Estimates, from a fitted model

Columns: ML-estimated band gap [electron volts]; ML-estimated Debye temperature [K]; ML-estimated high-frequency dielectric constant
La2NiIrO6 [P21/c], 0.40, 350, 6.7
CsTb9Cd4S18, 2.38, 237, 5.4
InSb0.99O0.01, 0.18, 200, 16
Si₀.₁₅Bi₈.₈₅S₆O₇.₅, 1.58, 204, 10
Nd₀.₄₁Bi₁.₅₉S₃, 0.86, 215, 12
Sn0.5Sr0.5Se, 1.24, 212, 10
ErGaO3, 4.89, 486, 3.7
Al₀.₉Ga₀.₁Te, 1.98, 205, 7.8